RbZnBe3Cl9 [P-6c2] by ML-HSE06 -> electronic part of the relative permittivity (εel) 2.51
AgHgBi3As2S9 [Cc, no. 9] by ML-r²SCAN -> electronic part of the relative permittivity (εel) 9.7
C14H6CaCuN2O8 [P21/c, no. 14] by ML-r²SCAN -> optical dielectric constant calculated with r2SCAN 3.13
FeVO4·H2O [C2/c, no. 15] by ML-r²SCAN+U and HSE06 -> electronic part of the relative permittivity (εel) 4.00
Tl2MoSe4 [I-4] by ML-r²SCAN and r²SCAN+rVV10 -> electronic part of the relative permittivity (εel) 9.6
palladium aluminate [I-42d, no. 122] by ML-HSE06, on the structure from r²SCAN+U -> electronic part of the relative permittivity (εel) 3.33
DyOI [R-3m, no. 166] by ML-r²SCAN -> optical dielectric constant calculated with r2SCAN 4.34
Ca3MnWSe2O9 [Cm] by ML-r²SCAN -> optical dielectric constant calculated with r2SCAN 3.95
MgNb3O6 [P6322] by ML-r²SCANh -> electronic part of the relative permittivity (εel) 7.50
ferric sulfate [P21/c, no. 14] by ML-r²SCAN+U and HSE06 -> electronic part of the relative permittivity (εel) 3.05
Cs3BiU2S9 [P-3m1, no. 164] by ML-r²SCAN -> optical dielectric constant calculated with r2SCAN 9.4
Cs3HfIBr6 [P4/mbm, no. 127] by ML-HSE06 -> electronic part of the relative permittivity (εel) 3.14
Mg2Ga2O5 [C2, no. 5] by ML-r²SCANh -> electronic part of the relative permittivity (εel) 3.23
Zr8Nb3In3O28 [P21/m, no. 11] by ML-HSE06 -> electronic part of the relative permittivity (εel) 4.74
Gd2CrSiO8 [I-4m2, no. 119] by ML-HSE06 -> electronic part of the relative permittivity (εel) 3.72
Si3As2O9 [P-62c, no. 190] by ML-HSE06, on the structure from r²SCAN -> high-frequency dielectric constant (HSE06) 2.61
NdAgTe2 [R-3m, no. 166] by ML-r²SCAN -> optical dielectric constant calculated with r2SCAN 10.1
ZnNiCoF6 [P-31c] by ML-HSE06 -> electronic part of the relative permittivity (εel) 2.42
CaPd2O2(SeO4) [Pnma] by ML-r²SCAN -> electronic part of the relative permittivity (εel) 6.21
sodium chromate [P21/c, no. 14] by ML-r²SCAN+U and HSE06 -> electronic part of the relative permittivity (εel) 2.77
BaB38N38 [P-1, no. 2] by ML-r²SCAN -> electronic part of the relative permittivity (εel) 3.95
ZrCo4Ni3F22 [P21/c, no. 14] by ML-HSE06 -> electronic part of the relative permittivity (εel) 2.67
Ba3PO2N2F [C2/c, no. 15] by ML-r²SCAN -> electronic part of the relative permittivity (εel) 3.76
K2Pt(IO3)6 [P3112, no. 151] by ML-HSE06, on the structure from r²SCAN -> electronic part of the relative permittivity (εel) 3.69
BaCu4TiO(PO4)4 [P4212, no. 90] by ML-r²SCAN and HSE06 -> electronic part of the relative permittivity (εel) 3.13
Ca2ScVO7 [Cm, no. 8] by ML-r²SCAN+U and HSE06 -> electronic part of the relative permittivity (εel) 3.37
ZnC3O3N5H5 [Cc, no. 9] by ML-r²SCAN -> electronic part of the relative permittivity (εel) 2.65
BaNb6O16 [Amm2] by ML-r²SCAN -> optical dielectric constant calculated with r2SCAN 5.66
In4SnO7 [Pmn21, no. 31] by ML-r²SCAN -> optical dielectric constant calculated with r2SCAN 4.26
SrMg2Te3 [Pnma, no. 62] by ML-r²SCAN -> electronic part of the relative permittivity (εel) 5.99
Si2ZrO6 [C2, no. 5] by ML-r²SCAN0 -> electronic part of the relative permittivity (εel) 2.53
CsBa3GeH6Pd2 [P21/m] by ML-HSE06 -> electronic part of the relative permittivity (εel) 6.39